CPdV3 [No. 63], palladium–vanadium anti-site defect pair, charge: 0; ML-r2SCAN; antisite pair formation energy (nearby sites): 1.5 eV
Fd-3m ZnGa2O4(100) on P6422 TaSi2(10-10); ML-r2SCAN+rVV10 (remark: this method failed a lab check); ideal work of separation (W_sep): 3.1 J m⁻²
AgGa2La [No. 223]; ML-r2SCAN; intraband plasma frequency: 3.7 eV
K0.5Ag0.5NbO3/PbTiO3 heterojunction grown on KTaO3(001); an ML model of a dielectric-dependent hybrid + SOC (remark: this method failed a lab check); Ev(K0.5Ag0.5NbO3) - Ev(PbTiO3): -0.7 eV
YGe/InP(110) metal-semiconductor junction; ML-r2SCAN; interface energy E_int: -0.4 J m⁻²
Ag3Zn on amorphous HfO2; ML-r2SCAN (remark: a learned potential made the glass); unrelaxed W_sep: 0.7 J m⁻²
amorphous Ge14Sb10S72Te4; ML-r2SCAN+D3 (remark: a learned potential made the glass); form. energy: -0.1 eV/atom
Mn2MoO6 [No. 12]; ML-r2SCAN+U and HSE06; static dielectric constant: 18
BiGa (170) [No. 63]; ML-r2SCAN; surface energy: 0.3 J m⁻²
Ce4Hf2N4NbTi6W3 [No. 156]; ML-r2SCAN; intraband plasma frequency: 2.3 eV
trigonal Ta2C(0001)/cubic CuBr(111)A interface; ML-r2SCAN+rVV10 with HSE06 band edges (remark: this method failed a lab check); electron Schottky barrier: 1.0 eV
AgPdHgPbS4 [I-4]; ML-HSE06; predicted energy band gap: 0.0 eV